Machine-learning estimates, not calculations

According to ML-predicted HSE06, Lu substituting for Hf adjacent to a single La atom replacing Hf in polar orthorhombic HfO2 has a fixed-charge binding energy (q = +1) of 0.79 eV.